Estimates, from a fitted model

Columns: ML-estimated a-axis lattice constant [ångströms]; ML-estimated ΔH_f [eV per atom]; ML-estimated linear thermal expansion coefficient [ppm/°C]; ML-estimated melting temperature [K]; ML-estimated heat conductivity [W/(m K)]
P-62m OsSb2Sc6 = 7.8 -0.78 11.8 1900 2.9
Fd-3m ZnFe1.5Ga0.5O4 = 8.2 -1.86 8.1 1700 5.8
I4/mmm CoNiP2Sr = 3.89 -0.83 13.4 1400 19
P63/mmc AlEuIn = 4.98 -0.50 18.4 1300 9
P63mc CoNd8S3 = 9.9 -1.09 13.2 1400 1.1
P4/mmm BaC8N8Ni2Rb2 = 7.3 -0.17 17.9 870 2.2
Fm-3m Ir2LuPb = 6.26 -0.50 10.2 2000 23
P-62m CdCsFO3Si = 6.8 -2.57 11.4 1400 1.3